- amorphous Sb11As13Se60Te16: an ML model of a learned potential specific mass 4.8 g cm⁻³
- tetragonal Hg4BeSe5 (space group I-4), Be(i): ML-r²SCAN+rVV10 with HSE06 band edges (remark: further charges may be stable) (+/0) donor level above the valence band 0.6 eV
- interface of Ga0.75In0.25As with Al0.9375In0.0625As, coherently strained to (001)-oriented AlAs0.6875Sb0.3125: ML-HSE06 + SOC (remark: this method failed a lab check) VBO (In0.25Ga0.75As − In0.0625Al0.9375As) 0.5 eV
- amorphous SbSeS (atomic ratio Sb:Se:S = 5:56:39): ML-r²SCAN+rVV10 (remark: a learned potential made the glass) gravimetric density 3.5 g cm⁻³